Machine-learned estimates follow: all values approximate what the named method would give, and none is a calculation or measurement. Some random noise has been added.

The ML-predicted HSE06 value of the pairing energy (isolated neutral defects minus neutral pair, positive if bound) for the Te_S substitutional defect adjacent to an added Ru atom on top of the layer in monolayer MoS2 is 0.5 eV.
The predicted binding energy (neutral pair relative to its separate neutral parts, positive if bound) for a pair of adjacent defects in GaN (P63mc) comprising one Cr atom in place of a host Ga atom and a single N vacancy, using ML-predicted HSE06, is 0.1 eV.
Entry for the nearest-neighbour pair of substitutional Hf on the Ti site and the Cu-on-Ti substitution in rutile TiO2: ML-predicted HSE06 neutral-pair binding energy = 0.3 eV.
ML-predicted HSE06 | substitutional Au on the Cd site as a nearest neighbour of one Co atom in an interstitial position in CdTe (F-43m) | binding energy (energy released when two neutral defects form a neutral pair) | 1.6 eV
Modelling a single Hf atom replacing Al with Ni at an interstitial site as its nearest neighbour in θ-Al2O3 with ML-predicted HSE06, one finds that the binding energy (separated minus paired, all defects neutral) is 0.87 eV.
ML-predicted HSE06 | a single Sc interstitial adjacent to one C atom in place of a host As atom in zinc-blende GaAs | association energy (energy released on pairing, with all species neutral) | 1.6 eV
Within the ML-predicted HSE06 approximation, the pair binding energy (energy of the isolated neutral defects minus that of the neutral pair) for bulk hexagonal BN with Si on the N sublattice sitting right next to the Bi_N substitutional defect takes the value 1.60 eV.
With ML-predicted HSE06, the pairing energy (isolated neutral defects minus neutral pair, positive if bound) for the Zr adatom directly beside the Ta_Te substitutional defect in monolayer MoTe2 is 1.60 eV.
For a single Br atom replacing As as a nearest neighbour of substitutional Y on the In site in In0.5Ga0.5As, with In and Ga in alternate (001) planes (the real alloy is mostly random), the ML-predicted HSE06 neutral complex binding energy is 1.0 eV.
Method: ML-predicted HSE06; property: defect-pair binding energy; structure: the Si-on-O substitution as a nearest neighbour of Pd at an interstitial site in SnO (remark: all defects neutral); value: 1.26 eV.
Note on a complex of Re on the La sublattice and the W_i defect at nearest-neighbour separation in hexagonal La2O3: binding energy (separated minus paired, all defects neutral) with ML-predicted HSE06 is 4.5 eV.
For the binding energy for interstitial Li adjacent to Ga on the Ce sublattice in CeO2 (remark: all defects neutral), the ML-predicted HSE06 value is about 1.9 eV.
What does ML-predicted HSE06 give for the neutral-pair binding energy of a defect pair in zinc-blende CdTe with a vacant Te site next to one H atom in place of a host Te atom? 1.14 eV.
The pair binding energy (energy of the isolated neutral defects minus that of the neutral pair) for the nearest-neighbour configuration of a single C atom replacing O and an extra Sc atom between lattice sites in CeO2 (Fm-3m), according to ML-predicted HSE06, is about 2.39 eV.
Modelling the Sc_i defect immediately neighbouring interstitial Cr in MgO with ML-predicted HSE06, one finds that the defect binding energy (pair and separate parts all uncharged, positive means bound) is 3.8 eV.
